Estimates, from a fitted model

In AcErTi2Hg4 the ML-estimated volume per atom is 22 Å³ per atom at room temperature.
In U2ErAu6Se3 the ML-estimated volume per atom is 21 Å³ per atom at room temperature.